Estimates, from a fitted model

Table. ML-estimated thermal conductivity [W/mK].
LaErYbTbSi4O14 is 3.2
TbYO$_3$ is 3.1
AgP$_3$Br$_{16}$ is 0.58
KGaTe$_2$ is 1.3
Lu$_2$Dy$_2$Er$_2$Si$_6$O$_{21}$ is 3.8
Co2.74Ni0.26Sn2S2 is 2.0
BaNdAgTe$_3$ is 0.8
CeAgO2 is 3.7